Machine-learning estimates, not calculations

estimated r²SCAN+rVV10 predicts that the Pd₅B₂ (201) (C2/c)/TaN (11-20) (P-6m2) interface has a work of separation of 3.28 J/m².

estimated r²SCAN+rVV10 predicts that P4/mmm NbIr(110) on P63/mmc Ti2AlC(0001) has a work of separation of 5.07 J/m².

estimated r²SCAN+rVV10 predicts that P4/mmm MnIr(110) on P2/c ScTaO4(110) (remark: this method failed a lab check: work of separation) has a work of separation of 1.42 J/m².

estimated r²SCAN+rVV10 predicts that the KNbO₃ (010) (Amm2)/HgF₂ (110) (Fm-3m) interface has a work of separation of 1.62 J/m².